Learned estimates of DFT results for possibly hypothetical materials (not simulated directly)

We ran ML-r²SCAN on LaCeO2S in P3m1 and found that its electron density of states mass is 3 m_e.

When Cu2In2Se3S in C2 is calculated with ML-r²SCAN, the electron density of states mass is 0.06 m_e.